Properties predicted by machine learning for real and hypothetical materials (not first-principles results)

melt-quenched amorphous Se<sub>35</sub>Sn<sub>34</sub>Si<sub>25</sub>Te<sub>6</sub> by ML-r2SCAN+rVV10 (remark: a learned potential made the glass) -> average coordination number Z 3.1
melt-quenched amorphous Sn<sub>47</sub>As<sub>27</sub>S<sub>26</sub> by ML-r2SCAN+rVV10 (remark: a learned potential made the glass) -> average coordination number Z 3.2
a-Co<sub>52</sub>Zr<sub>18</sub>Ta<sub>17</sub>Mo<sub>13</sub> by ML-r2SCAN (remark: a learned potential made the glass) -> average coordination number Z 12.4
melt-quenched amorphous Te<sub>80</sub>As<sub>17</sub>In<sub>3</sub> by ML-r2SCAN+rVV10 (remark: a learned potential made the glass) -> average coordination number Z 2.4